{"formula": "Y-Au-Al compound YAuAl", "sg": "P6_3mc, no. 186", "xc": "ML-r2SCAN meta-GGA", "elastic shear modulus [GPa]": 48.6}
{"formula": "Y3AlSb4", "sg": "R3m", "xc": "ML-r2SCAN+rVV10", "elastic shear modulus [GPa]": 29.2}
{"formula": "Y-Mg-Zn compound Y3Mg2Zn2", "sg": "C2/m, no. 12", "xc": "ML-r2SCAN meta-GGA", "elastic shear modulus [GPa]": 25.4}
{"formula": "Be7Pb3C2", "sg": "Cmmm", "xc": "ML-r2SCAN meta-GGA", "elastic shear modulus [GPa]": 38.2}
{"formula": "lithium chromium fluoride (LiCrF4)", "sg": "P2_1/c, no. 14", "xc": "ML-r2SCAN+U", "elastic shear modulus [GPa]": 38.3}
{"formula": "Y4Ti4N7", "sg": "P-3m1", "xc": "ML-r2SCAN meta-GGA", "elastic shear modulus [GPa]": 131}
{"formula": "K-Na compound K8Na", "sg": "I4/mmm, no. 139", "xc": "ML-r2SCAN+rVV10", "elastic shear modulus [GPa]": 3.60}
{"formula": "Y2C2Te", "sg": "C2/m, no. 12", "xc": "ML-r2SCAN meta-GGA", "elastic shear modulus [GPa]": 40.6}